Surrogate-model predictions

{"formula": "P-31m SrSb2O6(10-12) on Pnnm Bi2O2S(021)", "xc": "surrogate r²SCAN+rVV10", "work of separation (WoS) [J/m²]": 0.76}
{"formula": "ZrS2(0001) covered by MgO2H2(0001)", "xc": "surrogate r²SCAN+rVV10", "work of separation (WoS) [J/m²]": 0.3}
{"formula": "Pb2O3(100) covered by ScPt(110)", "xc": "surrogate r²SCAN+rVV10", "remark": "this method failed a lab check: work of separation", "work of separation (WoS) [J/m²]": 2.72}
{"formula": "HfSe3(001) covered by Ni3C(10-14)", "xc": "surrogate r²SCAN+rVV10", "remark": "this method failed a lab check: work of separation", "work of separation (WoS) [J/m²]": 1.85}